Estimates for ideal, clean interfaces

orthorhombic Ag₂BaSnSe₄(010)/tetragonal BaSe₃(100) by ML-estimated r2SCAN+rVV10 => work per unit area to separate the interface into two free surfaces 0.49 J/m²
P63mc GaN(10-10) on I41/a SrZnF4(101) by ML-estimated r2SCAN+rVV10 => work per unit area to separate the interface into two free surfaces 1.35 J/m²